Machine-learning estimates, not calculations

ML-estimated r²SCAN+rVV10 predicts that the Nb₅Se₄ (100)/tetragonal ZrO₂ (101) interface (remark: this method failed a lab check: work of separation) has a work of separation of 0.57 J/m².
ML-estimated r²SCAN+rVV10 predicts that the Mo₅Si₃ (110)/Mg (0001) interface has a work of separation of 2.26 J/m².